These calculated values have been blurred a little, so none is exact

We ran approximate HSE06 on a complex of the F_i defect and substitutional Sb on the Si site at nearest-neighbour separation in zinc-blende SiGe [F-43m] (an ordered alloy) (remark: F_i can rearrange into a lower defect) and found that its equilibrium binding energy at the conduction band's bottom is 0.74 eV.
We ran approximate HSE06 on a complex of substitutional Si on the Ge site and a single S atom replacing Ge at nearest-neighbour separation in diamond-cubic Ge [Fd-3m] and found that its complex binding energy, S_Ge(+2) + Si_Ge(0) → S_Ge–Si_Ge(+2) is -0.12 eV.
When a vacancy on the aluminum site next to an oxygen vacancy in θ-Al2O3 is calculated with approximate HSE06 (remark: v_Al(-3) may not be converged), the binding energy of the -3 complex is -0.18 eV.
When Zn occupying one Ga site adjacent to N at a site normally held by P in zinc-blende GaP is calculated with approximate HSE06, the binding energy (positive if they attract) (between neutral defects) is 0.37 eV.
When the C_N-Ca_Al complex in wurtzite AlN is calculated with approximate HSE06, the binding energy of the complex formed via C_N(0) + Ca_Al(0) → C_N–Ca_Al(0) is 0.83 eV.
We ran approximate HSE06 on a single Ti atom replacing Hf as a nearest neighbour of the Lu_Hf substitutional defect in monoclinic HfO2 and found that its fixed-charge binding energy for Lu_Hf(0) + Ti_Hf(0) → Lu_Hf–Ti_Hf(0) is 0.23 eV.
We ran approximate HSE06 on the N_O-Si_Zr complex in monoclinic ZrO2 (remark: N_O–Si_Zr(+5) can rearrange into a lower defect; N_O–Si_Zr(+5) may not be converged) and found that its reaction energy gain for N_O(+5) + Si_Zr(0) → N_O–Si_Zr(+5) is 1.94 eV.
When one Si atom in place of a host N atom paired with a single O atom replacing N at nearest-neighbour distance in β-Si3N4 is calculated with approximate HSE06 (remark: the host may rearrange around O_N(0)), the binding energy in the neutral charge state is 1.98 eV.